Surrogate-model predictions

ML-predicted r2SCAN+rVV10 gives orthorhombic CaAg(010)/tetragonal WSi2(001) an interface separation energy of 2.02 J/m2.

ML-predicted r2SCAN+rVV10 gives cubic Nb3Sn(100)/monoclinic Pd7Se2(10-1) an interface separation energy of 4.12 J/m2.

ML-predicted r2SCAN+rVV10 predicts that SiC(110) [F-43m]/β-BeO2H2(001) has an interface separation energy of 2.3 J/m2.

ML-predicted r2SCAN+rVV10 gives P4/mmm SrNb4O6(001) on P4/mmm CoPt(001) an interface separation energy of 1.76 J/m2.